These calculated values have been blurred a little, so none is exact.

For the transition level above valence band (0/-2) for B replacing Si paired with interstitial H in β-Si<sub>3</sub>N<sub>4</sub>, the approximate PBE0 value is about 4.3 eV.
We report the approximate r2SCAN energy relative to the main interface site (in place of As, in the interior of Al0.5Ga0.5As) for Te in place of As at the interface of Al0.5Ga0.5As on GaAs(001) (1.56×10¹⁴ per cm²) as 0.01 eV.
The table lists the approximate HSE06 binding energy (positive if they attract) (Fermi level at mid-gap) for Al on Sn's site next to Ga on Sn's site in rutile SnO2 (P42/mnm) as about -0.47 eV.
For interstitial Co diffusion in Al<sub>2</sub>O<sub>3</sub> (C2/m, no. 12, θ-phase, charge state 0, unpaired electrons: 1), the migration barrier (along [0 1 0]) at the approximate r2SCAN level of theory is about 0.46 eV.
Note that the approximate r²SCAN+rVV10 with HSE06 band edges electron barrier from the lower sheet into the upper for a bilayer with PtTe<sub>2</sub> on top of HfS<sub>2</sub> (remark: unreliable, as it has next to no gap) is about 0.55 eV.
The approximate r2SCAN prediction for the top of the highest hop in which the guest moves of vacancy-assisted diffusion of substitutional Be on Al sites in AlN (P6<sub>3</sub>mc, no. 186, wurtzite, charge state -4) (remark: The guest and the vacancy have formal charges of one sign, so they may repel, and be kept together only by the definition) is about 1.7 eV.
Turning to Al migration by the vacancy mechanism in Ta (Im-3m, bcc, on Ta's site, paired with a vacancy of Ta), the approximate r2SCAN top of the highest hop in which the guest moves amounts to about 1.1 eV.
Estimated upper bound on the migration barrier (in all three dimensions) for vacancy-assisted diffusion of substitutional Zn on Al sites in AlN (P6<sub>3</sub>mc, no. 186, wurtzite, charge state -4) (remark: The guest and the vacancy have formal charges of one sign, so they may repel, and be kept together only by the definition) (approximate r2SCAN): about 2.87 eV.
For F on O's site next to a vacancy of O in HfSiO4 (I41/amd), we find the approximate HSE06 binding energy (positive if they attract) (between neutral defects) to be 0.96 eV.
Going by approximate r2SCAN, the migration barrier (within the (0 0 1) plane) for interstitial Ti diffusion in BeO (P6<sub>3</sub>mc, no. 186, wurtzite, charge state +2, unpaired electrons: 2) should be 1.35 eV.
The approximate r2SCAN value of the segregation energy (from the interior of Si0.5Ge0.5) for H as an interstitial at the interface of Si0.5Ge0.5 on Si(111) (0.65×10¹⁴ per cm²) (remark: the alloy is an ordered stand-in) is -0.02 eV.
Question: For La replacing Zr paired with La replacing Zr in ZrSiO<sub>4</sub> (I4<sub>1</sub>/amd, no. 141), what is the binding energy (positive if they attract) (La_Zr(+1) + La_Zr(+1) → La_Zr–La_Zr(+2)) in approximate PBE0? Answer: about 0.15 eV.
Within approximate r2SCAN, the segregation energy (from the interior of Si) for an interstitial O atom at the Si<sub>0.5</sub>Ge<sub>0.5</sub>-on-Si(001) interface (1.69×10¹⁴ cm⁻²) (remark: the alloy is an ordered stand-in) comes to -0.09 eV.
Approximate r²SCAN+rVV10 with HSE06 band edges predicts the conduction offset (film less substrate) for trigonal Mg<sub>3</sub>Nb<sub>6</sub>O<sub>11</sub>(10-10) with an orthorhombic PbZrO<sub>3</sub>(011) overlayer to be about -0.5 eV.
What does approximate HSE06 give for the binding energy (positive if they attract) (between neutral defects) of C on As's site next to a vacancy of As in zinc-blende AlAs (F-43m)? 1.97 eV.
Checked the approximate HSE06 transition level below conduction band (0/-1) for Ti replacing Zr paired with an O vacancy in m-ZrO<sub>2</sub> and got 0.61 eV.
